{"compound": "Ba3FeIn3Ga2", "space_group": "P-62m", "method": "ML-DFT-r2SCAN", "estimated bandgap [eV]": 0.00}
{"compound": "Ca2HfTaOs4", "space_group": "I4/mmm", "method": "ML-DFT-PBEsol", "resistivity ρ at 300 K [μΩ cm]": 10.5}
{"compound": "GaAs with an amorphous Y0.9Al0.1S1.5 overlayer", "method": "ML-r2SCAN with hybrid band edges", "remark": "a learned potential made the glass; this method failed a lab check", "conduction band offset (barrier for electrons) [eV]": 1.18}
{"compound": "Eu3Hf3Sb4", "space_group": "Pmma", "method": "ML-DFT-r2SCAN", "unscreened plasma frequency [eV]": 1.64}
{"compound": "MoB2Se4", "space_group": "P-6m2", "system": "(10-10) face", "method": "ML-r2SCAN+rVV10", "γ_surf [J m-2]": 1.18}
{"compound": "ErRh4Mn8", "space_group": "I4/mmm", "system": "(111) face", "method": "ML-DFT-r2SCAN", "γ_surf [J m-2]": 1.86}
{"compound": "amorphous SiO2–HfO2 dielectric stack incorporating a layer of C–Y–O with cation fractions of 75% C and 25% Y", "method": "ML-DFT-r2SCAN", "remark": "a learned potential made the glass; this method failed a lab check; the HfO2 is largely crystalline", "ΔVt [V]": -0.505}
{"compound": "potassium sodium hexafluorosilicate", "space_group": "P321", "method": "ML-DFT-r2SCAN", "remark": "without LO-TO splitting", "highest-frequency Γ mode without LO–TO splitting [1/cm]": 747}
{"compound": "Fm-3m Ir(111) contact to P-31m CdAs2O6(10-10)", "method": "ML-r2SCAN+rVV10 with HSE06 band edges", "remark": "this method failed a lab check", "n-type Schottky barrier [eV]": 0.76}
{"compound": "NbN–CdSe(10-10) interface", "method": "ML-DFT-r2SCAN", "interfacial energy [J m-2]": 0.23}
{"compound": "Ho4W11Ga18", "space_group": "I4/mmm", "system": "(116) face", "method": "ML-r2SCAN+rVV10", "WF [eV]": 4.26}
{"compound": "Al(001) in contact with BaSO4(001)", "method": "ML-r2SCAN+rVV10", "remark": "this method failed a lab check", "ideal work of separation [J m-2]": 0.36}
{"compound": "RhSb on AlN(10-10)", "method": "ML-DFT-r2SCAN", "interfacial energy [J m-2]": 2.46}
{"compound": "strontium gallate", "space_group": "Pnma", "system": "magnesium-on-gallium substitution", "method": "ML-r2SCAN with HSE06 band edges", "remark": "further charges may be stable", "(0/-1) defect level above the top of the valence band [eV]": 1.09}
{"compound": "CaGa2B2O7", "space_group": "Cmcm", "method": "ML-DFT-r2SCAN", "rigidity modulus [GPa]": 42.6}
{"compound": "Co65P21Zr14 metallic glass", "method": "ML-DFT-r2SCAN", "remark": "a learned potential made the glass", "density [g/cm^3]": 7.72}